Output of a DFT surrogate for real and hypothetical materials (not first-principles results):

Crystal & Space group & Functional & Effective mass of electrons [m₀] \\
\hline
C16H14CdN4O2Se2 & P21/c & ML-r²SCAN+rVV10 & 6.0 \\
Fr4Ti2W3O15 & I4 & ML-r²SCAN+rVV10 & 1.99 \\